Surrogate-model predictions

Q: What does surrogate r2SCAN+rVV10 give for ZrAl3(101) deposited on Ge(110) (remark: this method failed a lab check: work of separation)?
A: The W_sep is 2.35 J m⁻².